Compound & Symmetry & Theory & G [GPa] \\
\hline
Au$_{2}$In$_{5}$Zn$_{5}$Zr$_{2}$ & Pnma & ML-r2SCAN & 37.4 \\
SnCu$_{4}$GaY$_{2}$Ge$_{2}$ & Amm2 & ML-r2SCAN & 57 \\
PdMg$_{2}$O$_{4}$ & P4$_{1}$22 & ML-r2SCAN & 67 \\
VSe$_{5}$ & Cmcm & ML-r2SCAN+rVV10 & 15.0 \\
Ir$_{3}$InNa$_{4}$S$_{8}$ & R$\bar{3}$m & ML-r2SCAN & 40.9 \\
Rb2LiAsO4 & P2_1 & ML-r2SCAN & 17.3 \\
Sr$_{2}$SiS$_{4}$ & P2$_{1}$/m & ML-r2SCAN & 18.2 \\
SnRuCoMg & F$\bar{4}$3m & ML-r2SCAN & 82 \\
HfSr$_{2}$S$_{4}$ & Pbca & ML-r2SCAN+rVV10 & 29.1 \\
ReW$_{2}$VO$_{12}$ & P$\bar{1}$ & ML-r2SCAN & 35.0 \\
TiGeBr$_{8}$ & F$\bar{4}$3m & ML-r2SCAN+rVV10 & 4.53 \\
Ga$_{4}$Ru$_{6}$Cu$_{2}$Mo$_{3}$Sc & R$\bar{3}$m & ML-r2SCAN & 89 \\
PHSeF2 & P21/c & ML-r2SCAN+rVV10 & 5.2 \\
ordered Li$_{2}$CuAs$_{0.5}$P$_{0.5}$ & Pmn2$_{1}$ & ML-r2SCAN & 36.1 \\
Ca2IrSn3Ga4 & P-4m2 & ML-r2SCAN & 15.9 \\
Bi$_{3}$CuMgTeS$_{4}$ & Fd$\bar{3}$m & ML-r2SCAN & 21.1 \\
ReVNbTa & P4mm & ML-r2SCAN & 82 \\
Pt$_{6}$Cu$_{5}$ZnTa$_{2}$Hf$_{4}$ & P4/mmm & ML-r2SCAN & 62 \\
ordered Zr$_{0.2}$Ti$_{0.8}$Be & P4/mmm & ML-r2SCAN & 83 \\
CrB2 & P6/mmm & ML-PBEsol & 189 \\
ordered ZnIn$_{1.5}$Al$_{0.5}$ & C2 & ML-r2SCAN & 18.5 \\
BeSr$_{2}$HSeI$_{5}$ & P6$_{3}$mc & ML-r2SCAN+rVV10 & 7.0 \\
Al3BiCsSb2Te5Y & Cm & ML-r2SCAN+rVV10 & 15.2 \\
FeWMg$_{2}$ & P4/mmm & ML-r2SCAN & 50 \\
Mn$_{3}$TiP$_{4}$O$_{16}$ & Pm & ML-r2SCAN+U & 41.2 \\
Fe$_{2}$Sr$_{7}$P$_{2}$S$_{4}$Cl$_{6}$ & C222 & ML-r2SCAN+rVV10 & 23.3 \\
Zn$_{2}$Hg$_{2}$MnNi & Amm2 & ML-r2SCAN+rVV10 & 28.1 \\
Ga$_{3}$Tl$_{2}$Li$_{3}$K$_{4}$F$_{18}$ & R$\bar{3}$m & ML-r2SCAN & 26.5 \\
AlZnCuTe$_{3}$ & Cm & ML-r2SCAN+rVV10 & 26.0 \\
Sr2Ge2Se5 & Pnma & ML-r2SCAN+rVV10 & 19.4 \\
Ni$_{9}$SrP$_{5}$ & P6$_{3}$/mmc & ML-r2SCAN & 74 \\
ordered Mg$_{1.5}$Hg$_{0.5}$SiF$_{8}$ & C2/c & ML-r2SCAN+rVV10 & 34.8 \\